These calculated values have been blurred a little, so none is exact

| crystal | symmetry | case | functional | remark | result |
|---|---|---|---|---|---|
| gallium(III) nitride | - | iron substitutional on gallium complexed with a gallium vacancy defect (FeGa–VGa) | approximate DFT-HSE06 | - | (1+/0) level relative to the valence band maximum 0.8 eV |
| IGZO | P2/m | magnesium substitutional on zinc complexed with the oxygen self-interstitial (Mg_Zn–O_i), chemically ordered alloy | approximate DFT-HSE06 | - | complex binding energy ((Mg_Zn–O_i)^{0} from Mg_Zn^{0} + O_i^{0}, positive if bound) -0.12 eV |
| monoclinic ZrO2 | P21/c | Sr on Zr's site next to interstitial H | approximate DFT-HSE06 | the host may rearrange around Sr_Zr–H_i(+1) | (1+/1-) level relative to the valence band maximum 1.61 eV |
| monoclinic hafnium dioxide | - | strontium substitutional on hafnium complexed with a tungsten substitutional on hafnium (SrHf–WHf) | approximate DFT-HSE06 | - | complex binding energy ((Sr_Hf–W_Hf)^{2-} from Sr_Hf^{2-} + W_Hf^{0}, positive if bound) 0.13 eV |
| cadmium telluride | - | indium substitutional on cadmium complexed with a tellurium vacancy defect (InCd–VTe) | approximate DFT-HSE06 | - | (1+/1-) level relative to the valence band maximum 1.56 eV |
| sapphire (aluminium oxide) | - | calcium substitutional on aluminum complexed with a chlorine substitutional on oxygen (CaAl–ClO) | approximate DFT-HSE06 | Ca_Al–Cl_O(-2) has rearranged away from the named sites; the host may rearrange around Ca_Al–Cl_O(-2); at or just beyond a band edge in HSE06 | (0/2-) level relative to the valence band maximum 8.31 eV |
| zircon (ZrSiO4) | - | phosphorus substitutional on silicon complexed with a zirconium vacancy defect (PSi–VZr) | approximate DFT-HSE06 | the host may rearrange around P_Si–v_Zr(+2); a lower state of P_Si–v_Zr(+2) may be missing; P_Si–v_Zr can rearrange into a lower defect; the host may rearrange around v_Zr(+1); a lower state of v_Zr(+1) may be missing | complex binding energy ((P_Si–Vac_Zr)^{2+} from P_Si^{1+} + Vac_Zr^{1+}, positive if bound) 0.8 eV |
| Cu2O | Pn-3m | N on O's site next to Zn on Cu's site | approximate DFT-HSE06 | - | complex binding energy (E_F at midgap, positive if bound) 1.24 eV |
| zinc-blende ZnS | - | Cl_i migration, q = +1 | approximate DFT-r2SCAN | - | migration barrier for 3D diffusion 0.92 eV |
| β-silicon carbide | - | boron substitutional on silicon complexed with a silicon vacancy defect (BSi–VSi) | approximate DFT-HSE06 | B_Si–v_Si(+1) can rearrange into a lower defect; B_Si–v_Si(0) can rearrange into a lower defect; B_Si–v_Si can rearrange into a lower defect; at or just beyond a band edge in HSE06 | (1+/0) level's depth below the conduction band minimum 2.39 eV |
| β-gallia | - | titanium substitutional on gallium complexed with an oxygen vacancy defect (TiGa–VO) | approximate DFT-HSE06 | - | complex binding energy ((Ti_Ga–Vac_O)^{1+} from Ti_Ga^{1+} + Vac_O^{0}, positive if bound) -0.14 eV |
| cubic Y2O3 | Ia-3 | vacancy of Y next to interstitial H | approximate DFT-HSE06 | - | (2-/4-) level relative to the valence band maximum 4.97 eV |
| tetragonal stannous oxide | - | Cl_i migration, q = +1 | approximate DFT-r2SCAN | - | barrier to migration along the (0 0 1) plane 1.46 eV |
| argutite (germanium oxide) | - | aluminum substitutional on germanium complexed with an oxygen vacancy defect (AlGe–VO) | approximate DFT-HSE06 | - | complex binding energy (E_F at the VBM, positive if bound) 1.25 eV |
| beta-silicon nitride | - | interstitial oxygen complexed with interstitial oxygen (O_i–O_i) | approximate DFT-HSE06 | O_i–O_i(-4) may not be converged; O_i–O_i can rearrange into a lower defect | (2-/4-) level relative to the valence band maximum 4.4 eV |
| cubic boron arsenide | F-43m | silicon substitutional on boron complexed with a boron vacancy defect (SiB–VB) | approximate DFT-HSE06 | - | (1+/0) level relative to the valence band maximum 0.09 eV |
| bixbyite scandium(III) oxide | - | Ru_i migration, q = +1, unpaired electrons: 1 | approximate DFT-r2SCAN | - | migration barrier for 3D diffusion 1.43 eV |
| copper | - | B_i migration | approximate DFT-r2SCAN | - | migration barrier for 3D diffusion 1.1 eV |
| diamond cubic Si | Fd-3m | Zn on Si's site next to interstitial Cu | approximate DFT-HSE06 | - | (1+/0) level's depth below the conduction band minimum 1.06 eV |
| wurtzite ZnO | P63mc | S on O's site next to a vacancy of Zn | approximate DFT-HSE06 | S_O–v_Zn can rearrange into a lower defect | complex binding energy ((S_O–Vac_Zn)^{1+} from S_O^{0} + Vac_Zn^{1+}, positive if bound) 3.06 eV |
| hexagonal lanthanum(III) oxide | - | yttrium substitutional on lanthanum complexed with a zirconium substitutional on lanthanum (YLa–ZrLa) | approximate DFT-HSE06 | - | (1+/1-) level's depth below the conduction band minimum 0.27 eV |
| germanium | - | gallium at a substitutional site complexed with gallium at a substitutional site (GaGe–GaGe) | approximate DFT-HSE06 | Ga_Ge–Ga_Ge(0) may not be converged; Ga_Ge–Ga_Ge(-1) may not be converged | (0/1-) level relative to the valence band maximum -0.38 eV |
| HZO | Pc | fluorine substitutional on oxygen complexed with a gallium substitutional on hafnium (FO–GaHf), chemically ordered alloy | approximate DFT-HSE06 | - | complex binding energy (E_F at midgap, positive if bound) 1.01 eV |
| wurtzite AlN | P63mc | Ca on Al's site next to Hf on Al's site | approximate DFT-HSE06 | - | complex binding energy ((Ca_Al–Hf_Al)^{2+} from Ca_Al^{1+} + Hf_Al^{1+}, positive if bound) -0.07 eV |
| magnesia | - | magnesium vacancy defect complexed with an oxygen vacancy defect (VMg–VO) | approximate DFT-HSE06 | - | (0/1-) level relative to the valence band maximum 3.71 eV |
| molybdenite (molybdenum(IV) sulfide) | P6_3/mmc | sulfur vacancy defect complexed with a sulfur vacancy defect (VS–VS) | approximate DFT-HSE06 | - | complex binding energy ((Vac_S–Vac_S)^{1-} from Vac_S^{1-} + Vac_S^{0}, positive if bound) -0.12 eV |
| alpha-quartz SiO2 | P3221 | Hf on Si's site next to S on O's site | approximate DFT-HSE06 | Hf_Si–S_O(+3) may not be converged; the host may rearrange around Hf_Si–S_O(+2) | (3+/2+) level's depth below the conduction band minimum 6.86 eV |
| boron nitride | F-43m | sulfur substitutional on nitrogen complexed with a silicon substitutional on boron (SN–SiB) | approximate DFT-HSE06 | - | (1+/0) level relative to the valence band maximum 4.49 eV |
| rutile stannic oxide | P4_2/mnm | nitrogen substitutional on oxygen complexed with a nitrogen substitutional on oxygen (NO–NO) | approximate DFT-HSE06 | - | complex binding energy (E_F at midgap, positive if bound) 0.98 eV |
| rutile (titania) | - | aluminum substitutional on titanium complexed with a niobium substitutional on titanium (AlTi–NbTi) | approximate DFT-HSE06 | sensitive to the host's soft mode | complex binding energy (Fermi level at the host's own trapped hole's level, positive if bound) -0.01 eV |
| gallium(III) arsenide | - | arsenic on the gallium site complexed with a gallium vacancy defect (AsGa–VGa) | approximate DFT-HSE06 | As_Ga–v_Ga can rearrange into a lower defect | (1-/2-) level relative to the valence band maximum 1.17 eV |
| ZnTe | F-43m | vacancy of Te next to a vacancy of Zn | approximate DFT-HSE06 | v_Te can rearrange into a lower defect | complex binding energy ((Vac_Te–Vac_Zn)^{2-} from Vac_Te^{0} + Vac_Zn^{2-}, positive if bound) 0.59 eV |